Rough figures, taken from calculations and perturbed at random

Q: What does approximate r2SCAN give for Zn migration by the interstitial mechanism in GaN [P63mc] (wurtzite, charge +2)?
A: The migration barrier (within the (0 0 1) plane) is 0.82 eV.